formula & symmetry & case & functional & result \\
\hline
trigonal Al$_5$MoO$_9$ & P$\bar{3}$, no. 147 & calculated at 300 K & ML-r2SCAN & median phonon MFP for thermal transport 77 nm \\
tetragonal LaNi$_2$Cl$_7$ & P4$_1$2$_1$2, no. 92 & - & ML-r2SCAN & mean longitudinal optical phonon energy 26.9 meV \\